Formula; Symmetry; Functional; Adsorption energy of OH by HSE06+D4 [eV]
(1-14) IrMgLa3 surface; No. 2; an ML model of the study of adsorption in HSE06+D4 (starting from r2SCAN's structures); -2.44